Compound  Symmetry  Case  Method  Result
YBO$_2$Se  Cmc2$_1$, #36  neutral O vacancy defect, O-rich  ML-r2SCAN  defect formation energy 6.3 eV
ScPt2Mg2  Pmmn  (113) surface  ML-r2SCAN  E$_{vac}$ − E$_F$ 3.8 eV
CsBiMoSe$_5$  P3, #143  Cs–Mo antisite pair, charge: 0  ML-r²SCAN+rVV10  total energy change on exchanging the positions of two nearby atoms 3.7 eV
BaAuGaSe$_3$  R$\bar{3}$, #148  (0001) facet, from the bulk band edges  ML-r²SCAN+rVV10  ionisation energy 5.2 eV